Machine-learning estimates, not calculations

ML-r²SCAN+rVV10 predicts that Os(0001) (P6₃/mmc) with a PdTe(10-10) (P6₃/mmc) overlayer has a W_sep of 2.6 J/m2. ML-r²SCAN+rVV10 gives Dy(10-10) (P6₃/mmc) with a Gd₂BiO₂(001) (I4/mmm) overlayer a W_sep of 2.5 J/m2. ML-r²SCAN+rVV10 predicts that InAs(100) (F-43m) with a BaAl₂O₄(0001) (P6₃22) overlayer has a W_sep of 1.1 J/m2. ML-r²SCAN+rVV10 gives InNbO₄(110) (P2/c) with a PdCu₃(110) (Pm-3m) overlayer (remark: this method failed a lab check: work of separation) a W_sep of 1.5 J/m2. ML-r²SCAN+rVV10 gives the interface between Ir(111) and SnO(001) (remark: this method failed a lab check: a work of adhesion's change between two substrates) a W_sep of 1.9 J/m2. ML-r²SCAN+rVV10 predicts that F-43m CdS(100) on Fm-3m MgS(100) has a W_sep of 0.4 J/m2. ML-r²SCAN+rVV10 gives SrO(100) (Fm-3m) with a KLaO₂(10-14) (R-3m) overlayer a W_sep of 1.3 J/m2. ML-r²SCAN+rVV10 gives Fd-3m SrPd2(111) on P63/mmc Ti(10-11) a W_sep of 2.5 J/m2. ML-r²SCAN+rVV10 predicts that the interface between Pd(111) and Mo-ended SrMoO₃(001) (remark: this method has passed no lab check, and failed one on pairs that react) has a W_sep of 2.3 J/m2. ML-r²SCAN+rVV10 predicts that SrIn₂O₄(100) (Pnma) with an IrSi(010) (Pnma) overlayer (remark: this method failed a lab check: work of separation) has a W_sep of 2.4 J/m2. ML-r²SCAN+rVV10 predicts that LaGaO₃(100) (Pnma) with a BaZnF₄(110) (Cmc2₁) overlayer has a W_sep of 1.5 J/m2. ML-r²SCAN+rVV10 gives SnTe(111) (Fm-3m) with a ScPt(111) (Pm-3m) overlayer (remark: this method failed a lab check: work of separation) a W_sep of 1.7 J/m2. ML-r²SCAN+rVV10 gives Ca₂Ta₂O₇(100) (Fd-3m) with an Ag₂BaSnSe₄(001) (I222) overlayer a W_sep of 1 J/m2. ML-r²SCAN+rVV10 gives CaF₂(110) (Fm-3m) with a Hf(0001) (P6₃/mmc) overlayer (remark: this method failed a lab check: work of separation) a W_sep of 0.9 J/m2. ML-r²SCAN+rVV10 predicts that HgIn(01-12) (R-3m) with a LuMg(100) (Pm-3m) overlayer has a W_sep of 2.6 J/m2. ML-r²SCAN+rVV10 predicts that Xe(111) (Fm-3m) with an AuSn(10-10) (P6₃/mmc) overlayer (remark: this method failed a lab check: work of separation) has a W_sep of 0.2 J/m2. ML-r²SCAN+rVV10 predicts that Ag₂O(100) (Pn-3m) with a TaAs₂(20-1) (C2/m) overlayer (remark: this method failed a lab check: work of separation) has a W_sep of 2.2 J/m2. ML-r²SCAN+rVV10 gives Imm2 Cu2SnTe3(101) on Cmcm FeAl6(001) a W_sep of 1.7 J/m2. ML-r²SCAN+rVV10 predicts that the interface between Ir(111) and BiOCl(001) (remark: this method failed a lab check: a work of adhesion's change between two substrates) has a W_sep of 0.4 J/m2. ML-r²SCAN+rVV10 gives GaGeTe(0001) (R-3m) with a PtIn₂(111) (Fm-3m) overlayer (remark: this method failed a lab check: work of separation) a W_sep of 0.4 J/m2. ML-r²SCAN+rVV10 predicts that Zr₅Te₄(100) (I4/m) with an YMg(110) (Pm-3m) overlayer has a W_sep of 1.3 J/m2. ML-r²SCAN+rVV10 gives the interface between Ca(111) and rutile-structured GeO₂(110) (remark: this method failed a lab check: a work of adhesion's change between two substrates) a W_sep of 2.7 J/m2. ML-r²SCAN+rVV10 predicts that Fm-3m Ir(111) on I4/mcm Zr2Si(211) has a W_sep of 5.2 J/m2. ML-r²SCAN+rVV10 predicts that Pbca PdS2(001) on F-43m BeTe(110) has a W_sep of 0.2 J/m2. ML-r²SCAN+rVV10 gives P4/mmm Sr2Nb5O9(001) on Pm-3m Cu3Au(100) a W_sep of 1.4 J/m2. ML-r²SCAN+rVV10 predicts that TlBiS₂(10-14) (R-3m) with a CuAl₂(211) (I4/mcm) overlayer (remark: this method failed a lab check: work of separation) has a W_sep of 1.1 J/m2. ML-r²SCAN+rVV10 gives BiOI(001) (P4/nmm) with a ScAl₃(110) (Pm-3m) overlayer (remark: this method failed a lab check: work of separation) a W_sep of 0.5 J/m2. ML-r²SCAN+rVV10 predicts that LaRh(010) (Cmcm) with a Fe₂B(101) (I4/mcm) overlayer has a W_sep of 2.5 J/m2. ML-r²SCAN+rVV10 predicts that HfO₂(110) (Fm-3m) with a BaGeF₆(01-12) (R-3m) overlayer has a W_sep of 1 J/m2. ML-r²SCAN+rVV10 predicts that CoB(001) (Pnma) with a TaN(100) (Fm-3m) overlayer has a W_sep of 3.7 J/m2. ML-r²SCAN+rVV10 gives Pb₂OClF(010) (Cmme) with a CuI(110) (F-43m) overlayer a W_sep of 0.2 J/m2. ML-r²SCAN+rVV10 predicts that P4mm BaTiO3(100) on P4/nmm LaOF(100) has a W_sep of 2 J/m2.